ML-r2SCAN+U shifted to the HSE06 gap predicts that CoNd2MgO5 [Immm, No. 71] has an index of refraction for c-polarized light (589 nm) of 2.14.
ML-r2SCAN shifted to the HSE06 gap gives RbGe [I41/acd, No. 142] an index of refraction for c-polarized light (589 nm) of 3.73.
ML-r2SCAN shifted to the HSE06 gap predicts that TmNaRb6K2F12 [P21/c, No. 14] has an index of refraction for c-polarized light (589 nm) of 1.41.
ML-r2SCAN+rVV10 shifted to the HSE06 gap gives C24H20BK [I-42m, No. 121] an index of refraction for c-polarized light (589 nm) of 1.80.